Surrogate-model predictions

Formula, Symmetry, System, Theory, Remark, Result
cubic CdTe, -, pair made of a Sr-for-Cd substitution and a Zr-for-Cd substitution (SrCd–ZrCd), surrogate HSE06, shallow levels aren't counted, (0/2+) defect level above the top of the valence band 1.44 eV
4H-SiC, P63mc, Ga on Si's site next to interstitial Be, ML-HSE06, -, "pair binding energy (Ga_{Si}^- + Be_{i}^2+ → (Ga_{Si}-Be_{i})^+, positive = bound) 1.56 eV"
wurtzite GaN, P63mc, pair made of a P-for-Ga substitution and a Si-for-Ga substitution (PGa–SiGa), surrogate HSE06, -, "pair binding energy (neutral pair from neutral constituents, positive = bound) 0.33 eV"
ZrO2, P42/nmc, "Sn migration by the interstitial mechanism, tetragonal, charge 0", ML-r2SCAN, -, migration barrier 1.24 eV